Surrogate-model predictions

[estimated r²SCAN+rVV10] Pd3Te2 (010) (Cmcm)/Ga (001) (Cmce): work of separation per unit area = 1.89 J m⁻²
[estimated r²SCAN+rVV10] RuO2 (101) (P42/mnm)/Bi4Se3 (0001) (R-3m): work of separation per unit area = 0.57 J m⁻²
[estimated r²SCAN+rVV10] Pm-3m MgPd(100) on Pm-3m NbO(100): work of separation per unit area = 3.28 J m⁻²
[estimated r²SCAN+rVV10] BiS2 (10-1) (C2/m)/SrAs (10-10) (P-62m): work of separation per unit area = 1.24 J m⁻²
[estimated r²SCAN+rVV10] As (0001) (R-3m)/LaCuO2 (01-12) (R-3m) (remark: this method failed a lab check: work of separation): work of separation per unit area = 0.42 J m⁻²
[estimated r²SCAN+rVV10] NbPd3 (001) (I4/mmm)/Ba3In2O6 (001) (I4/mmm) (remark: this method failed a lab check: work of separation): work of separation per unit area = 2.14 J m⁻²
[estimated r²SCAN+rVV10] Si (100) (Fd-3m)/Gd3BiO3 (100) (C2/m): work of separation per unit area = 1.83 J m⁻²
[estimated r²SCAN+rVV10] Zn(0001) on ThO2(111) (fluorite structure) (remark: this method failed a lab check: a work of adhesion's change between two substrates): interface separation energy = 0.6 J m⁻²
[estimated r²SCAN+rVV10] Cmcm CrB(021) on I4/mmm HfH2(101): work of separation per unit area = 3.97 J m⁻²
[estimated r²SCAN+rVV10] TiAl (001) (P4/mmm)/WSe2 (0001) (P63/mmc) (remark: this method failed a lab check: work of separation): work of separation per unit area = 1.67 J m⁻²
[estimated r²SCAN+rVV10] ZrO2 (100) (P42/nmc)/Dy2O3 (110) (Ia-3): work of separation per unit area = 3.14 J m⁻²
[estimated r²SCAN+rVV10] Ca2Al2O5 (010) (Ima2)/LaYO3 (001) (Pnma): work of separation per unit area = 1.83 J m⁻²
[estimated r²SCAN+rVV10] NbRh3 (110) (Pm-3m)/Mn2Au (001) (I4/mmm): work of separation per unit area = 4.23 J m⁻²
[estimated r²SCAN+rVV10] Pt2Te3 (0001) (R-3m)/HfB2 (0001) (P6/mmm): work of separation per unit area = 2.41 J m⁻²
[estimated r²SCAN+rVV10] Sr2TiO4 (001) (I4/mmm)/NaLuS2 (10-14) (R-3m): work of separation per unit area = 1.47 J m⁻²
[estimated r²SCAN+rVV10] NbAs (001) (I41md)/YCu5 (0001) (P6/mmm): work of separation per unit area = 3.37 J m⁻²
[estimated r²SCAN+rVV10] BaO (100) (Fm-3m)/SrMg2As2 (0001) (P-3m1): work of separation per unit area = 1.01 J m⁻²
[estimated r²SCAN+rVV10] NbSb2 (20-1) (C2/m)/Pd2Si (11-21) (P-62m): work of separation per unit area = 1.88 J m⁻²
[estimated r²SCAN+rVV10] P2/c GdTaO4(001) on Fdd2 Ag2O3(010): work of separation per unit area = 1.69 J m⁻²
[estimated r²SCAN+rVV10] VIr3 (100) (Pm-3m)/FeNi3 (100) (Pm-3m): work of separation per unit area = 5.72 J m⁻²
[estimated r²SCAN+rVV10] SrGa4 (101) (I4/mmm)/Ge2Sb2Te5 (0001) (P-3m1) (remark: this method failed a lab check: work of separation): work of separation per unit area = 0.82 J m⁻²
[estimated r²SCAN+rVV10] TiN (100) (Fm-3m)/NdSb (100) (Fm-3m): work of separation per unit area = 0.9 J m⁻²
[estimated r²SCAN+rVV10] MgCu2 (111) (Fd-3m)/InP (100) (F-43m) (remark: this method failed a lab check: work of separation): work of separation per unit area = 2.27 J m⁻²
[estimated r²SCAN+rVV10] La (0001) (P63/mmc)/NbGa3 (101) (I4/mmm): work of separation per unit area = 3 J m⁻²
[estimated r²SCAN+rVV10] ZrO2 (100) (Pca21)/CsCuO (100) (Cmcm): work of separation per unit area = 1.13 J m⁻²
[estimated r²SCAN+rVV10] TiC (100) (Fm-3m)/HoTe (100) (Fm-3m): work of separation per unit area = 1.37 J m⁻²
[estimated r²SCAN+rVV10] SrSn (010) (Cmcm)/Cr (100) (Im-3m): work of separation per unit area = 1.28 J m⁻²
[estimated r²SCAN+rVV10] Rh (001)/MoB2 (10−14) (rhombohedral MoB2 structure) (remark: this method has passed no lab check, and failed one on pairs that react): interface separation energy = 4.49 J m⁻²
[estimated r²SCAN+rVV10] ZrSi (010) (Cmcm)/TiB2 (0001) (P6/mmm): work of separation per unit area = 4.91 J m⁻²
[estimated r²SCAN+rVV10] ThIr5 (0001) (P6/mmm)/ErMg (110) (Pm-3m): work of separation per unit area = 4.8 J m⁻²
[estimated r²SCAN+rVV10] Pm-3n Nb3Sn(100) on Pa-3 FeS2(100) (remark: this method failed a lab check: work of separation): work of separation per unit area = 3.39 J m⁻²
[estimated r²SCAN+rVV10] YZn (111) (Pm-3m)/InTe (100) (Fm-3m): work of separation per unit area = 2.17 J m⁻²